Properties predicted by machine learning for materials that may not exist (not first-principles results).

Compound  Symmetry  System  Theory  Result
Fm-3m CoO(100) on I-42d CuGaS2(110), fit 2  -  -  ML-r2SCAN+rVV10 with HSE06 band edges  conduction offset (film less substrate) 1.25 eV
SrLa8MoPb6O27  P42/nnm, #134  -  ML-r2SCAN meta-GGA  largest atomic moment 0.82 μB
ZnGa2GeAs4  I-42m, #121  at 300 K  ML-r2SCAN meta-GGA  frequency below which heat is carried (90%) 110 cm-1
CsNaZn2P2  P4mm  -  ML-r2SCAN+rVV10  hole mass (along c) 9.0 m_e
Sn/AlAs0.875Sb0.125 on Si0.0625Ge0.9375(001)  -  -  ML-HSE06 with spin–orbit coupling  estimated second layer's gap 1.57 eV
La3Ir3O11  Pn-3  -  ML-r2SCAN meta-GGA  largest atomic moment 0.40 μB
Hf2TaWB8  P6/mmm, #191  -  ML-r2SCAN meta-GGA  interband ε2 (1.5 eV) 21.8
LaAlSi2  P-3m1, #164  -  ML-r2SCAN meta-GGA  least unscreened plasma energy over polarisations 1.59 eV